Machine-learning estimates, not calculations

formula  method  remark  W_sep [J/m2]
rhombohedral RbNdSe2(10-11) with a rhombohedral RbPrSe2(10-11) overlayer  estimated r²SCAN+rVV10  -  0.94
cubic TaN(100) with a cubic ZrIr3(100) overlayer  estimated r²SCAN+rVV10  -  4.53
P6/mmm LaZn5(0001) on Fddd RuGa2(001)  estimated r²SCAN+rVV10  this method failed a lab check: work of separation  3.05
tetragonal InGaAs2(100) [zincblende (110)] with a trigonal BaMg2Bi2(0001) overlayer  estimated r²SCAN+rVV10  -  0.8
δ-Ni2Si(100) with an orthorhombic BaPd(010) overlayer  estimated r²SCAN+rVV10  -  1.89
SiO2(100) (P4_12_12) with a tetragonal CuInS2(101) overlayer  estimated r²SCAN+rVV10  -  1.79
fcc Pt(110) with a hexagonal CrSb(10-10) overlayer  estimated r²SCAN+rVV10  -  3.63
I-43m Pd16S7(110) on Fm-3m KCl(110)  estimated r²SCAN+rVV10  this method failed a lab check: work of separation  0.73